Estimates for ideal, clean interfaces

1. P42/ncm AuBr(001) on R-3m LiRhO2(10-14): ML-r2SCAN+rVV10 interfacial work of separation 0.5 J m⁻²
2. film of ZrSi(010) (Cmcm) on DyH2(111) (Fm-3m): ML-r2SCAN+rVV10 interfacial work of separation 1.8 J m⁻²
3. film of Bi2Ru2O7(100) (Fd-3m) on Mo(100) (Im-3m): ML-r2SCAN+rVV10 interfacial work of separation 3.9 J m⁻²
4. film of TbMg(110) (Pm-3m) on Ti5Si3(10-10) (P6_3/mcm): ML-r2SCAN+rVV10 interfacial work of separation 2.8 J m⁻²
5. film of Ni2Ge(100) (Pnma) on TaSb2(20-1) (C2/m): ML-r2SCAN+rVV10 interfacial work of separation 2 J m⁻²
6. I4/mmm In(101) on Fm-3m Li2S(110): ML-r2SCAN+rVV10 (remark: this method failed a lab check: work of separation) interfacial work of separation 0.4 J m⁻²
7. film of PtSn2(111) (Fm-3m) on V5Si3(101) (I4/mcm): ML-r2SCAN+rVV10 interfacial work of separation 2.4 J m⁻²
8. Pnma TiSi(001) on R-3m Bi2GeTe4(0001): ML-r2SCAN+rVV10 (remark: this method failed a lab check: work of separation) interfacial work of separation 0.8 J m⁻²
9. P42/mnm MgF2(110) on Pnnm In4Te3(010): ML-r2SCAN+rVV10 interfacial work of separation 0.3 J m⁻²
10. film of ScNi2(111) (Fd-3m) on GeTe(100) (Fm-3m): ML-r2SCAN+rVV10 (remark: this method failed a lab check: work of separation) interfacial work of separation 2.4 J m⁻²
11. film of NbN(100) (Fm-3m) on Xe(100) (Fm-3m): ML-r2SCAN+rVV10 (remark: this method failed a lab check: work of separation) interfacial work of separation 0.3 J m⁻²
12. film of Mg2NF(001) (I4_1/amd) on IrP3(100) (Im-3): ML-r2SCAN+rVV10 interfacial work of separation 1.6 J m⁻²
13. film of CoB(210) (Pnma) on YZn(100) (Pm-3m): ML-r2SCAN+rVV10 interfacial work of separation 3.7 J m⁻²
14. film of Fe2O3(0001) (R-3c) on TlBiTe2(0001) (R-3m): ML-r2SCAN+rVV10 interfacial work of separation 0.7 J m⁻²
15. Tl(0001)/OsO2(110) interface: ML-r2SCAN+rVV10 (remark: this method has passed no lab check, and failed one on pairs that react) interfacial work of separation 1.4 J m⁻²
16. film of Al5C3N(0001) (P6_3/mmc) on BaMgF4(010) (Cmc2_1): ML-r2SCAN+rVV10 interfacial work of separation 0.6 J m⁻²
17. film of As(0001) (R-3m) on NaI(100) (Fm-3m): ML-r2SCAN+rVV10 (remark: this method failed a lab check: work of separation) interfacial work of separation 0.2 J m⁻²
18. film of Th(111) (Fm-3m) on MgO(100) (Fm-3m): ML-r2SCAN+rVV10 (remark: this method failed a lab check: work of separation) interfacial work of separation 0.8 J m⁻²
19. film of CrSb(10-10) (P6_3/mmc) on HfW2(100) (Fd-3m): ML-r2SCAN+rVV10 interfacial work of separation 3.7 J m⁻²
20. film of NbSi2(0001) (P6_222) on ThNi2(0001) (P6/mmm): ML-r2SCAN+rVV10 interfacial work of separation 4.6 J m⁻²
21. film of NiAl(110) (Pm-3m) on HfSi2(021) (Cmcm): ML-r2SCAN+rVV10 interfacial work of separation 2.7 J m⁻²
22. P-6m2 MoP(10-11) on R-3c AlF3(0001): ML-r2SCAN+rVV10 (remark: this method failed a lab check: work of separation) interfacial work of separation 0.6 J m⁻²
23. Ca(001)/Nb-ended Nb2AlC(0001) interface: ML-r2SCAN+rVV10 (remark: this method has passed no lab check, and failed one on pairs that react) interfacial work of separation 2.2 J m⁻²
24. film of V(110) (Im-3m) on YSi(001) (Cmcm): ML-r2SCAN+rVV10 interfacial work of separation 2.9 J m⁻²
25. film of NiSb(0001) (P6_3/mmc) on NbAs(103) (I4_1md): ML-r2SCAN+rVV10 interfacial work of separation 2.8 J m⁻²
26. film of Ag(111) (Fm-3m) on Zr3O(10-11) (R-3c): ML-r2SCAN+rVV10 interfacial work of separation 2.4 J m⁻²
27. film of Sr3P2O8(0001) (R-3m) on Ba4Sb2O(101) (I4/mmm): ML-r2SCAN+rVV10 interfacial work of separation 0.9 J m⁻²
28. film of KNO3(11-20) (R3m) on LaSeF(10-10) (P6_3/mmc): ML-r2SCAN+rVV10 interfacial work of separation 0.4 J m⁻²
29. film of PrB6(111) (Pm-3m) on SrSn(001) (Cmcm): ML-r2SCAN+rVV10 interfacial work of separation 0.9 J m⁻²
30. film of CaAl4O7(110) (C2/c) on InSe(0001) (R3m): ML-r2SCAN+rVV10 interfacial work of separation 0.4 J m⁻²
31. film of KZnF3(110) (Pm-3m) on LaSeF(10-12) (P6_3/mmc): ML-r2SCAN+rVV10 interfacial work of separation 1.1 J m⁻²
32. Pnma ZrGe(010) on Cmcm ZrSi2(021): ML-r2SCAN+rVV10 interfacial work of separation 2.5 J m⁻²